Approximate values from a learned model for possibly hypothetical materials (not simulated directly).

| Formula | Symmetry | Case | Functional | Remark | Result |
|---|---|---|---|---|---|
| Ba2 Cu1 Ru1 | Pnnm | - | ML-PBEsol + spin-orbit coupling | - | room-temperature resistivity 61 uOhm cm |
| orthorhombic lead zirconate (011) with a cubic zinc gallate (100) overlayer | - | - | ML-r2SCAN+rVV10 | this method failed a lab check | ideal work of separation (W_sep) 1.93 J/m² |
| KNaCu6S4 | C2/m | (31-2) surface | ML-r2SCAN+rVV10 | - | E_vac − E_VBM 4.10 eV |
| La0.44Si0.44Mg0.12O1.66 glass | - | - | ML-r2SCAN+rVV10 | a learned potential made the glass | formation energy relative to the pure elements -3.40 eV per atom |